Neural-network predictions for real and hypothetical materials (not simulated directly):

[ML-r2SCAN] Ba2Co (R3m): predicted Eg = 0.00 eV